Approximate values: calculated results with some random noise added.

For the (510) Σ13 coincidence-site-lattice boundary of tungsten with an interstitial phosphorus atom in hole 3, approximate r2SCAN (VASP, on a learned potential's structure, cutoff ev: 450, mesh ang: 32, semicore: True) gives the segregation energy per defect as -2.24 eV.
Q: What is the approximate r2SCAN (VASP, on a learned potential's structure, coarse mesh) segregation energy per defect for a Σ9(114) grain boundary in W, second form, with Si for its roomy atom? A: about 0.0 eV.
At the approximate r2SCAN meta-GGA level, the segregation energy per defect for a Σ11(113) grain boundary in Ir with H in hole 1 is -0.5 eV.
The short answer is that the approximate LDA (VASP, on a learned potential's structure) segregation energy per defect for a (10-12) grain boundary in Ru with S in hole 2 and its roomy atom taken out, in a 2-fold cell is about -1.77 eV.
